Neural-network predictions for possibly hypothetical materials.

Calculations on BiCoO(AsO4) [#89] (at a temperature of 300 K) with ML-r2SCAN+U yield a median phonon group velocity (heat-carrying modes) of 2.15 km s⁻¹.
Calculations on Cu2GeSiO6(120) surface [#59] (from the bulk band edges) with ML-r2SCAN+U yield a CBM depth below vacuum of 4.97 eV.
Calculations on I4/mcm Ni2B(110) on F-43m ZnTe(110) with ML-r2SCAN+rVV10 yield an interface dipole of 0.26 eV.
With ML-r²SCAN, we obtain for C12H14N4O8P2 [#2] an electronic band gap at the r2SCAN level without SOC of 3.26 eV.